Machine-learning estimates, not calculations

1. CoB (110) (Pnma)/SrTiO₃ (100) (Pm3̄m) stack: estimated r²SCAN+rVV10 (remark: this method failed a lab check: work of separation) ideal work of separation 1.85 J m-2
2. Co₂MnSi (111) (Fm3̄m)/V₃Sn (110) (Pm3̄n) stack: estimated r²SCAN+rVV10 ideal work of separation 5.54 J m-2
3. Ag (111) (Fm3̄m)/Ti₂C (111) (Fd3̄m) stack: estimated r²SCAN+rVV10 ideal work of separation 3.27 J m-2
4. Ce (111)–orthorhombic perovskite-type SrSnO₃ (001) interface: estimated r²SCAN+rVV10 (remark: this method failed a lab check: a work of adhesion's change between two substrates) ideal work of separation 3.66 J m-2